formula & space group & method & remark & result \\
\hline
GeMoO4 & I41md & ML-r2SCAN+U and HSE06 & - & largest effective transverse piezoelectric coefficient of a clamped film 0.346 C/m² \\
monoclinic PdNiSe$_{4}$ & C2/m, no. 12 & ML-r2SCAN+rVV10 & - & smallest principal value of unscreened ħω_p 3.64 eV \\
orthorhombic InGa$_{2}$GeS$_{4}$ & Fddd, no. 70 & ML-r2SCAN+rVV10 and r2SCAN & - & max. polar LO freq. 369 cm⁻¹ \\
NiSi on AlGaN$_{2}$(0001) & - & ML-r2SCAN with HSE06 band edges & this method failed a lab check & hole injection barrier 2.44 eV \\
trigonal Mg$_{6}$Sb$_{2}$Zn & P$\bar{3}$m1, no. 164 & ML-DFT-r2SCAN & - & transverse acoustic velocity 2.57 km/s \\
triclinic C$_{18}$H$_{18}$Cl$_{2}$F$_{4}$N$_{2}$Pd & P$\bar{1}$, no. 2 & ML-r2SCAN+rVV10 & - & bulk modulus B 11 GPa \\
orthorhombic IrSbS & Pca2$_{1}$, no. 29 & ML-DFT-r2SCAN & - & vibrational Helmholtz energy A$_{vib}$ at 50 K 39.3 meV per atom \\
trigonal CaNiTeO$_{6}$ & P312, no. 149 & ML-r2SCAN+U & - & max. piezo charge constant d (shear mode) 6.4 pC/N \\
NaAg(CN)2 & C2/c & ML-DFT-r2SCAN & - & highest phonon frequency ω$_{max}$ 2303 cm⁻¹ \\
trigonal SiSb$_{2}$O$_{6}$F$_{2}$ & P$\bar{3}$m1, no. 164 & ML-r2SCAN+rVV10 shifted to the HSE06 gap & - & long-wavelength refractive index 1.74 \\
rhombohedral MgTi$_{4}$Fe$_{2}$ & R3, no. 146 & ML-DFT-r2SCAN & - & reflectivity for light of wavelength 650 nm 54.4 % \\
NaYMo2O8 & I-4 & ML-r2SCAN shifted to the HSE06 gap & - & direct absorption coefficient at 589 nm 0.0 per μm \\
tetragonal TiCo$_{4}$Zn & I4/mmm, no. 139 & ML-DFT-r2SCAN & - & interband imaginary permittivity ε″ at 1.5 eV 30.0 \\
cubic ScFe$_{4}$Au & F$\bar{4}$3m, no. 216 & ML-DFT-r2SCAN & - & transverse acoustic velocity 2.64 km/s \\
La2Ni3 on β-Ga2O3(100) & - & ML-r2SCAN with HSE06 band edges & this method failed a lab check & hole injection barrier 4.19 eV \\
Ta$_{72}$Nb$_{15}$La$_{13}$ amorphous alloy & - & ML-DFT-r2SCAN & a learned potential made the glass & average bond distance 3.098 Å \\